Machine-learning estimates, not calculations

Pm3̄n Mo₃Ge(100)/I4̄2d SiO₂(110) interface by surrogate r²SCAN+rVV10 (remark: this method failed a lab check: work of separation) → work per unit area to separate the interface into two free surfaces 2.93 J/m2
Pm3̄m BaNbO₃(100)/P4₁2₁2 Ti₅Si₄(001) interface by surrogate r²SCAN+rVV10 → work per unit area to separate the interface into two free surfaces 2.79 J/m2
I4₁/amd YSi₂(101)/Pm3̄m PrHg(110) interface by surrogate r²SCAN+rVV10 → work per unit area to separate the interface into two free surfaces 1.88 J/m2
I4/mmm Ba₂ZnN₂(110)/P3̄m1 SrZn₂P₂(0001) interface by surrogate r²SCAN+rVV10 → work per unit area to separate the interface into two free surfaces 1.27 J/m2
Pm3̄m SrMg(100)/Pm3̄m CuAu₃(110) interface by surrogate r²SCAN+rVV10 → work per unit area to separate the interface into two free surfaces 2.97 J/m2
Im3̄m V(111)/Cmcm TiSi₂(010) interface by surrogate r²SCAN+rVV10 → work per unit area to separate the interface into two free surfaces 5.06 J/m2
Cmcm Hf₃AlN(001)/R3̄m Bi(011̄2) interface by surrogate r²SCAN+rVV10 → work per unit area to separate the interface into two free surfaces 2.12 J/m2
Fm3̄m Co₂MnSn(100)/F4̄3m GaAs(100) interface by surrogate r²SCAN+rVV10 (remark: this method failed a lab check: work of separation) → work per unit area to separate the interface into two free surfaces 3.06 J/m2
R3̄m Ti₈C₅(011̄5)/P3̄m1 Ti₂O(101̄0) interface by surrogate r²SCAN+rVV10 → work per unit area to separate the interface into two free surfaces 4.04 J/m2
P3̄m1 HfSe₂(0001)/R3̄c AlF₃(101̄1) interface by surrogate r²SCAN+rVV10 → work per unit area to separate the interface into two free surfaces 0.15 J/m2
I4/mcm Ta₂Si(211)/Pnma SrCO₃(001) interface by surrogate r²SCAN+rVV10 (remark: this method failed a lab check: work of separation) → work per unit area to separate the interface into two free surfaces 0.73 J/m2
I4₁/amd Mo₂N(001)/Pnma GaO₂H(100) interface by surrogate r²SCAN+rVV10 (remark: this method failed a lab check: work of separation) → work per unit area to separate the interface into two free surfaces 1.26 J/m2